Machine-learning estimates, not calculations

monoclinic ZrO2, calcium in place of one zirconium atom next to a zirconium atom at an interstitial site / surrogate HSE06 (remark: shallow levels aren't counted) / distance of the -1/-2 level below the conduction band: 0.28 eV
α-quartz SiO2, Zn on Si's site next to interstitial Na / ML-predicted HSE06 (remark: shallow levels aren't counted) / charge transition level (0/-1) below the conduction band minimum: 6.04 eV
cuprite Cu2O, first-neighbour pair formed by substitutional Zn on the Cu site and a single C atom replacing O / ML-predicted HSE06 (remark: shallow levels aren't counted) / 0/-1 transition level relative to the CBM (downward): 0.7 eV
rutile SnO2, nearest-neighbor pair of N substituting for O and Cl at an O site / ML-predicted HSE06 (remark: shallow levels aren't counted) / +5/+2 transition level relative to the CBM (downward): 2.39 eV
zinc-blende BN, Ca_B-V_N complex / ML-HSE06 (remark: shallow levels aren't counted) / -1/-2 level below the conduction band minimum: 0.55 eV
wurtzite ZnO, Ga occupying one Zn site in the first coordination shell of Zn at an interstitial site / ML-HSE06 (remark: shallow levels aren't counted) / charge transition level (+3/+1) below the conduction band minimum: 0.26 eV
bixbyite Y2O3, Sc substituting for Y and a vacancy left by a missing O atom side by side / estimated HSE06 (remark: shallow levels aren't counted) / CBM-referenced depth of ε(0/-1): 0.33 eV
3C-SiC [F-43m], Fe_i-Li_i complex / ML-predicted HSE06 (remark: shallow levels aren't counted) / ε(+2/+1) measured down from the conduction band edge: 0.82 eV